# Properties predicted by machine learning for real and hypothetical materials (not simulated directly)

With ML-DFT (r2SCAN), we obtain for Ti₂GaIr₂PtAl₂ (space group P4̄m2, #115) a bulk modulus under hydrostatic loading of 209 GPa. Calculations on AgCd2GaSe4 (space group I-42m) with ML-r²SCAN+rVV10 yield a bulk modulus under hydrostatic loading of 57 GPa. Calculations on SrGa₂SnP₄ (space group I4̄2m, #121) with ML-DFT (r2SCAN) yield a bulk modulus under hydrostatic loading of 58 GPa. With ML-DFT (r2SCAN), we obtain for Y₁₁Hf₂₈ZrN₄₀ (space group Cmmm, #65) a bulk modulus under hydrostatic loading of 246 GPa.